Rough figures, taken from calculations and perturbed at random.

Property: E_seg relative to the bulk; system: the boron impurity occupying silicon site 1 in plane 3, surrounded by 4 Si, at an amorphous Ti₀.₅₀Si₀.₅₀ contact on silicon (wide sample 1); approximate r²SCAN (VASP, relaxed) value: -0.71 eV.
[approximate hybrid DFT (HSE06)] The E_bind for (C(O)–Si(Ga))⁵⁺ formed from C(O)⁴⁺ + Si(Ga)⁺ (isolated defects minus complex) for C on O's site next to Si on Ga's site in beta-Ga2O3 (C2/m) (remark: C_O–Si_Ga(+5) may not be converged) is about -0.93 eV.
This section concerns gallium in place of germanium at site 6, coordinated to 7 Ti and 2 Si, inside the amorphous Ti₀.₆₂(Si,Ge)0.38 layer contacting the Si₀.₅Ge₀.₅ substrate (sample 4), whose E_seg relative to the bulk in approximate HSE06 (VASP, unrelaxed) is about -0.38 eV.
Property: energy difference ΔE (Ge site in the bulk-like region of Si₀.₇₅Ge₀.₂₅ minus main interfacial site); system: an interfacial Se_Ge or Se_Si defect in the Si₀.₇₅Ge₀.₂₅/Si(110) heterostructure (1.19 × 10¹⁴ atoms per square centimeter) (remark: the alloy is an ordered stand-in); approximate DFT (r2SCAN) value: about -0.03 eV.
In the approximate hybrid DFT (HSE06) description of the N self-interstitial adjacent to a C atom occupying a Ga lattice site (Nᵢ–C(Ga)) in hexagonal gallium nitride, the E_bind for neutral pair from neutral constituents (isolated defects minus complex) is about 4.55 eV.
For the E(7+/5+) - E_VBM of the Li interstitial adjacent to a S atom occupying an O lattice site (Liᵢ–S(O)) in monoclinic hafnium oxide (remark: S_O–Li_i(+7) may not be converged; S_O–Li_i(+5) may not be converged; the host may rearrange around S_O–Li_i(+7); a level of S_O–Li_i may be missing), approximate PBE0 yields 0.65 eV.
Entry for In₀.₃₇₅Al₀.₄₃₇₅Ga₀.₁₈₇₅As/In₀.₁₂₅Ga₀.₈₇₅As₀.₈₁₂₅Sb₀.₁₈₇₅, coherently strained to (001)-oriented InP: approximate HSE06 + spin-orbit coupling band offset CBM(In₀.₁₂₅Ga₀.₈₇₅As₀.₈₁₂₅Sb₀.₁₈₇₅) − CBM(In₀.₃₇₅Al₀.₄₃₇₅Ga₀.₁₈₇₅As) = about -0.23 eV.
We consider P for Si in the film (site 9, with 6 Ti and 3 Si as neighbours) at a contact of amorphous Ti0.50Si0.50 on Si, sample 1, for which the approximate HSE06 + spin-orbit coupling electron Schottky barrier shift ΔφBn is -0.10 eV.
Result for S migration by the interstitial mechanism in InGaZnO4 (P2/m, ordered crystalline, charge 0), approximate hybrid DFT (HSE06) level, migration barrier along [0 1 0]: 0.50 eV.
Approximate DFT (r2SCAN) dopant segregation energy (interface minus Ge bulk) for Cl_i at the GaAs/Ge(001) heterointerface (1.55 × 10¹⁴ atoms per square centimeter) (remark: another sort of site lies lower): -0.16 eV.
In the case of substitutional Se on Ge site 5 (3 Ti, 1 Ge and 1 Si neighbors) in plane 1 of the amorphous Ti₀.₅₀(Si,Ge)0.50/Si₀.₅Ge₀.₅ contact (wide sample 3), the electron Schottky barrier shift ΔφBn from approximate r²SCAN (VASP, unrelaxed) is about 0.06 eV.
Entry for O as an interstitial at the interface of GaAs on Ge(001) (0.78×10¹⁴ per cm²) (remark: a nearly equal site gives another shift): approximate DFT (r2SCAN) shift in band alignment of GaAs with respect to germanium = about 0.02 eV.
In approximate r²SCAN+rVV10 with HSE06 band edges, the band offset CBM(CaPtF₆) − CBM(PtO₂) associated with the rhombohedral CaPtF₆(123̄2)/orthorhombic PtO₂(010) interface is about 0.39 eV.
With the approximate hybrid DFT (HSE06) functional, the E_bind for (Li(Ga)–Mn(Ga))²⁻ formed from Li(Ga)²⁻ + Mn(Ga)⁰ (isolated defects minus complex) for a Mn atom occupying a Ga lattice site adjacent to a Li atom occupying a Ga lattice site (Mn(Ga)–Li(Ga)) in wurtzite gallium nitride (P6₃mc, hexagonal) works out to 0.47 eV.
Going by approximate hybrid DFT (HSE06), the E_bind for Fermi level at the conduction band minimum (isolated defects minus complex) for a Zn atom occupying a Sn lattice site adjacent to an Al atom occupying a Sn lattice site (Zn(Sn)–Al(Sn)) in tetragonal rutile tin dioxide should be about -1.07 eV.
Result for Ca solute in hcp Co at 450 K, approximate DFT (r2SCAN) level, intergranular segregation free energy: about -1.7 eV.
